Estimated by a model fitted to DFT

When Fe in interstitial configuration in the +1 charge state in zircon, ZrSiO4 is calculated with ML-predicted HSE06, the migration barrier is 0.42 eV. When the +4 state of interstitial Mo atoms in TiO2 (I41/amd) (anatase) is calculated with ML-predicted r2SCAN, the migration barrier is 1.71 eV.